crystal; symmetry; functional; σ_abs/V for a small spherical nanoparticle in water at λ = 700–1350 nm [μm²/μm³]
Y2AuSi8; P4/mmm; ML-r2SCAN; 3.31
La2Cu17SiNi4; F222; ML-r2SCAN; 4.20